Surrogate-model predictions

ML-predicted r²SCAN+rVV10 run on Sr(0001) (P63/mmc) grown on Nb3Te(110) (Pm-3n) finished: ideal work of separation = 1.81 J m⁻²
ML-predicted r²SCAN+rVV10 run on W(111) (Im-3m) grown on Co2MnSi(111) (Fm-3m) finished: ideal work of separation = 5.22 J m⁻²
ML-predicted r²SCAN+rVV10 run on rock salt-type LiCl(110) covered by AgMg(110) (remark: this method failed a lab check: a work of adhesion's change between two substrates) finished: ideal work of separation = 0.38 J m⁻²
ML-predicted r²SCAN+rVV10 run on ZnS(110) (F-43m) grown on ZnSiAs2(110) (I-42d) finished: ideal work of separation = 1.43 J m⁻²